According to ML-DFT (r2SCAN), triclinic SmHgW2O8 [P-1] has a high-frequency dielectric constant ε_∞ (r2SCAN) of 4.2. According to ML-HSE06+SOC, a SiGe (84.375% Ge)/SiGe (12.5% Ge) heterostructure grown on Ge(110) (remark: this method failed a lab check) has a valence band step from Si0.875Ge0.125 to Si0.15625Ge0.84375 of 0.4 eV. At the ML-DFT (r2SCAN) level, rhombohedral W2Si3O12 [R-3] shows an estimated band gap of 3.4 eV. According to ML-r2SCAN0, orthorhombic Na3B6O10Br [Pnma] has a high-frequency dielectric constant ε_∞ of 2.3. According to an ML model of an optimally tuned hybrid with spin-orbit coupling, RbTlSnGeO8 [P21] has an estimated band gap of 4.0 eV. According to ML-r2SCAN+rVV10 with HSE06 band edges, P-3m1 Sb2Te(0001)/I4/mmm Bi2O2Se(101) (remark: this method failed a lab check) has an n-type Schottky barrier of 0.2 eV. At the ML-DFT (r2SCAN) level, trigonal SrMnO2 (10-12) [P3121] shows a surface energy per unit area of 1.0 J/m^2. According to ML-r2SCAN+rVV10, a film of Fm-3m RbF(100) on P4/nmm SrTiN2(001) (remark: this method failed a lab check) has an ideal work of separation of 0.6 J/m^2.